β-Al1.25In0.25Ga0.5O3/β-Al0.25In0.5Ga1.25O3, strained to β-Al0.25Ga1.75O3 (−201)
functional: an ML model of a dielectric-dependent hybrid+SOC
remark: this method failed a lab check
CBO (β-Al0.25In0.5Ga1.25O3 relative to β-Al1.25In0.25Ga0.5O3): -0.83 eV

Ba0.5Ca0.5Hf0.25Sn0.75O3/LaScO3, strained to AgTa0.25Nb0.75O3 (001)
functional: an ML model of a dielectric-dependent hybrid+SOC
remark: this method failed a lab check
CBO (LaScO3 relative to Ba0.5Ca0.5Hf0.25Sn0.75O3): 1.72 eV

β-(Al0.25Ga0.75)2O3/β-AlIn0.5Ga0.5O3, strained to β-Ga2O3 (010)
functional: an ML model of a dielectric-dependent hybrid+SOC
remark: this method failed a lab check
CBO (β-AlIn0.5Ga0.5O3 relative to β-Al0.5Ga1.5O3): -0.44 eV

SrGeO3/BiInO3, strained to SrTiO3 (001)
functional: an ML model of a dielectric-dependent hybrid+SOC
remark: this method failed a lab check
CBO (BiInO3 relative to SrGeO3): 2.21 eV

Ba0.5Pb0.5Ti0.5Ge0.5O3/LaScO3 on SrZr0.75Hf0.25O3(001)
functional: an ML model of a dielectric-dependent hybrid+SOC
remark: this method failed a lab check
CBO (LaScO3 relative to Ba0.5Pb0.5Ti0.5Ge0.5O3): 2.16 eV

La0.5Y0.5Al0.75In0.25O3/YScO3, strained to PbSnO3 (001)
functional: an ML model of a dielectric-dependent hybrid+SOC
remark: this method failed a lab check
CBO (YScO3 relative to La0.5Y0.5Al0.75In0.25O3): 0.10 eV

Y0.5Bi0.5ScO3/CaSn0.25Ti0.75O3, strained to SrTiO3 (001)
functional: an ML model of a dielectric-dependent hybrid+SOC
remark: this method failed a lab check
CBO (CaSn0.25Ti0.75O3 relative to Y0.5Bi0.5ScO3): -1.23 eV

NaTa0.25Sb0.75O3/AgNbO3, strained to SrTiO3 (001)
functional: an ML model of a dielectric-dependent hybrid+SOC
remark: this method failed a lab check
CBO (AgNbO3 relative to NaTa0.25Sb0.75O3): -0.65 eV

β-(Al0.375Ga0.625)2O3/β-Al1.25In0.25Ga0.5O3, strained to β-AlIn0.5Ga0.5O3 (001)
functional: an ML model of a dielectric-dependent hybrid+SOC
remark: this method failed a lab check
CBO (β-Al1.25In0.25Ga0.5O3 relative to β-Al0.75Ga1.25O3): 0.05 eV

β-Al0.5In0.25Ga1.25O3/β-(Al0.25Ga0.75)2O3, strained to β-Al0.75Ga1.25O3 (001)
functional: an ML model of a dielectric-dependent hybrid+SOC
remark: this method failed a lab check
CBO (β-Al0.5Ga1.5O3 relative to β-Al0.5In0.25Ga1.25O3): 0.26 eV

β-Al0.25In0.5Ga1.25O3/β-(In0.25Ga0.75)2O3, strained to β-Al1.25In0.5Ga0.25O3 (001)
functional: an ML model of a dielectric-dependent hybrid+SOC
remark: this method failed a lab check
CBO (β-In0.5Ga1.5O3 relative to β-Al0.25In0.5Ga1.25O3): -0.15 eV

K0.5Na0.5TaO3/PbTiO3, strained to PrScO3 (001)
functional: an ML model of a dielectric-dependent hybrid+SOC
remark: this method failed a lab check
CBO (PbTiO3 relative to K0.5Na0.5TaO3): -0.32 eV